Output of a DFT surrogate for known or invented materials:

When the (211) La2ReO5 surface (I4/m) is calculated with ML-r2SCAN+rVV10, the IP is 4.76 eV.
We ran ML-r2SCAN+U on the (01-12) surface of Fe4W2O9 (P-3c1) and found that its IP is 4.61 eV.
When the (110) Ge3Al surface (P-4m2) is calculated with ML-r2SCAN+rVV10, the IP is 4.79 eV.
When the (201) ordered CdGeAs0.5P1.5 surface (C2) is calculated with ML-r2SCAN meta-GGA, the IP is 5.29 eV.
When the (001) surface of AgH6N4O4 (P21/m) is calculated with ML-r2SCAN+rVV10, the IP is 5.72 eV.
When the (100) surface of Cs2Cu2TiNb2O10 (Fmm2) is calculated with ML-r2SCAN meta-GGA, the IP is 3.18 eV.
When the (001) Cu2ZnMn(AsO4)2 surface (C222) is calculated with ML-r2SCAN+U, the IP is 5.78 eV.
We ran ML-r2SCAN meta-GGA on the (211) Sr2TiSnO6 surface (Fm-3m) and found that its IP is 6.02 eV.
When the (310) Si2VO5 surface (C2/c) is calculated with ML-r2SCAN+U, the IP is 4.66 eV.
We ran ML-r2SCAN meta-GGA on the (001) NaAc2OF5 surface (I-4m2) and found that its IP is 5.27 eV.
When the (130) Sr2ZnTiS5 surface (Cmc2_1) is calculated with ML-r2SCAN meta-GGA, the IP is 5.28 eV.
We ran ML-r2SCAN meta-GGA on the (210) Ca3P2 surface (Pnma) and found that its IP is 3.65 eV.
We ran ML-r2SCAN+rVV10 on the (001) SnPS surface (Pnma) and found that its IP is 5.34 eV.
When the (010) surface of Rb3SiSe3 (C2/m) is calculated with ML-r2SCAN meta-GGA, the IP is 3.13 eV.
We ran ML-r2SCAN meta-GGA on the (110) H30C19O12F4 surface (C2/c) and found that its IP is 6.28 eV.
When the (010) surface of SnSb2TeSe2S (P-1) is calculated with ML-r2SCAN+rVV10, the IP is 5.04 eV.